formula	space group	system	theory	percent 4-phonon contribution to τ⁻¹ of heat-carrying phonons
ScAgGe	F-43m	at 300 K	ML-r2SCAN meta-GGA	8.6
Ca3GaN3	Pnma	at 300 K	ML-r2SCAN meta-GGA	5.79
Ca10(VO4)6W	P-3, #147	at a temperature of 300 K	ML-r2SCAN meta-GGA	8.4
Na3LiW4Mo2Se8	P-1, #2	at a temperature of 300 K	ML-r²SCAN+rVV10	7.6
CaZr3Fe6O13	Pm	at 300 K	ML-r2SCAN meta-GGA	10.0
AuGeP	C2, #5	at a temperature of 300 K	ML-r2SCAN meta-GGA	7.2
Am2Ti2O7	Fd-3m, #227	at a temperature of 300 K	ML-r2SCAN meta-GGA	14.6
Ga3Te11	Pmma, #51	at a temperature of 300 K	ML-r2SCAN meta-GGA	11.0
Bi2MgO4	C2/m, #12	at a temperature of 300 K	ML-r2SCAN meta-GGA	10.5
calcium selenite	Cmm2, #35	at a temperature of 300 K	ML-r2SCAN meta-GGA	11.7
MgNiO2	C2/m, #12	at a temperature of 300 K	ML-r²SCAN+U	5.04
SrMnTeO6	P312, #149	at a temperature of 300 K	ML-r²SCAN+U	4.61
Cu2MgCl6	Pnnm, #58	at a temperature of 300 K	ML-r2SCAN meta-GGA	11.7
MgW7Se8S7	P-3m1	at 300 K	ML-r²SCAN+rVV10	3.35
TaCuO4	I41md, #109	at a temperature of 300 K	ML-r²SCAN+U	6.6
Ni4Ta2O9	P-3c1, #165	at a temperature of 300 K	ML-r²SCAN+U	3.93
Be7Si2O11	P21, #4	at a temperature of 300 K	ML-r2SCAN meta-GGA	2.10
BiNi2InAs2O10	P21/m, #11	at a temperature of 300 K	ML-r²SCAN+U	8.8
MgV2Bi3P4O18	R-3, #148	at a temperature of 300 K	ML-r²SCAN+U	11.1
ZnCoO2	P21/m	at 300 K	ML-r²SCAN+U	9.2
Cu2MgPtO4	Cmmm, #65	at a temperature of 300 K	ML-r²SCAN+U	14.7
TlMnF4	C2/m	at 300 K	ML-r2SCAN meta-GGA	24.4
As2Te2O9	R-3c, #167	at a temperature of 300 K	ML-r2SCAN meta-GGA	7.4
BaSr9Ca2Se4S8	Cmmm	at 300 K	ML-r²SCAN+rVV10	6.9